Surrogate-model predictions

When P63/mmc NiSb(10-11) on Im-3 IrAs3(100) is calculated with estimated r2SCAN+rVV10 (remark: this method failed a lab check: work of separation), the W_sep is 1.98 J m⁻².